Predictions of a model fitted to DFT for real and hypothetical materials (not calculations):

ML-r2SCAN+rVV10 predicts that LaFeO3 (100) (Pnma) deposited on CuAlO2 (10-10) (P6_3/mmc) has an interface dipole of -0.73 eV.

ML-r2SCAN shifted to the HSE06 gap predicts that Mg2HfSnN4 (P2/m, #10) has a long-wavelength limit of the optical refractive index n_∞ of 2.48.

ML-r2SCAN shifted to the HSE06 gap predicts that Na2Mg2Nb4O13 (C2/m) has an estimated energy difference ΔE (absorption onset minus band gap) of 0.214 eV.

ML-r2SCAN+rVV10 gives Sc3TaN4 (Cmmm) a DOS(E_F) of 0.218 per eV per atom.

ML-r2SCAN+rVV10 predicts that Zr2TeSe (P63/mmc) has a reflectance at a wavelength of 550 nm of 50.8 %.

ML-r2SCAN gives LaPtTlH2 (P6_3/mmc, #194) a solar absorptance α_s (opaque) of 45.5 %.

ML-r2SCAN with spin–orbit coupling predicts that Li8H10S14O4 (P-1, #2) has a r2SCAN band gap with spin-orbit coupling of 2.50 eV.

ML-r2SCAN predicts that ordered Ba0.5Sr0.5HfSc (P-3m1, #164) has a mean imaginary part of the interband dielectric function from 800 to 2500 nm of 32.1.